Machine-learning estimates, not calculations

When Pd on interstitial sites, q = +2 in polar orthorhombic HfO2 is calculated with estimated HSE06, the kinetic barrier to long-range diffusion is 2.23 eV.
When Ca on B's site next to Si on N's site in BN (space group F-43m) is calculated with surrogate HSE06, the binding energy (positive if they attract) (Ca_B(+1) + Si_N(+1) → Ca_B–Si_N(+2)) is 4.46 eV.
We ran ML-estimated HSE06 on P on C's site next to Se on Si's site in 4H-SiC (space group P63mc) and found that its binding energy of the complex formed via P_C(+1) + Se_Si(+1) → P_C–Se_Si(+2) is -0.16 eV.
When the Sr-on-Ge substitution and As occupying one Ge site on neighbouring sites in rutile GeO2 (space group P42/mnm) is calculated with ML-estimated HSE06 (remark: shallow levels aren't counted), the thermodynamic +2/+1 level above the valence band is 0.15 eV.